| crystal | space group | system | theory | κ_L along c [W/m·K] |
|---|---|---|---|---|
| Lu3Tl3Sb4Se12 | P1, No. 1 | 300 K | ML-r2SCAN+rVV10 | 0.39 |